Machine-learning estimates, not calculations

estimated r2SCAN+rVV10 run on CaF2(110)/Mg(0001) interface (remark: this method failed a lab check: a work of adhesion's change between two substrates) finished: work of separation = 0.5 J m-2
estimated r2SCAN+rVV10 run on P4/mmm PdHg(110) on Pnma YCuS2(001) (remark: this method failed a lab check: work of separation) finished: work of separation = 0.8 J m-2
estimated r2SCAN+rVV10 run on ReB2(11−20)/Sr(001) interface (remark: this method has passed no lab check, and failed one on pairs that react) finished: work of separation = 2.3 J m-2
estimated r2SCAN+rVV10 run on Fd-3m YPt2(111)/P-62m Pd2Si(0001) finished: work of separation = 3.4 J m-2
estimated r2SCAN+rVV10 run on Fm-3m Au(110)/Pmmn Cu3Al(001) finished: work of separation = 3 J m-2
estimated r2SCAN+rVV10 run on P63/mmc V2AlC(0001) on Fm-3m La(111) finished: work of separation = 3.2 J m-2
estimated r2SCAN+rVV10 run on P6/mmm LaZn5(10-10) on P42/mnm IrO2(110) finished: work of separation = 3.8 J m-2
estimated r2SCAN+rVV10 run on P-6m2 TaN(10-10)/F-43m TiPtGe(100) (remark: this method failed a lab check: work of separation) finished: work of separation = 2.6 J m-2
estimated r2SCAN+rVV10 run on Fm-3m Ca(110)/I-42d ZnSnP2(110) (remark: this method failed a lab check: work of separation) finished: work of separation = 2.4 J m-2
estimated r2SCAN+rVV10 run on Pm-3n Nb3Te(110)/Cmcm Gd3NbO7(100) (remark: this method failed a lab check: work of separation) finished: work of separation = 2.6 J m-2
estimated r2SCAN+rVV10 run on Pm-3m Ni3Si(111)/R-3m Bi4Se3(0001) finished: work of separation = 1.3 J m-2
estimated r2SCAN+rVV10 run on Pnma LaYO3(110)/R-3m B6As(01-12) finished: work of separation = 1.7 J m-2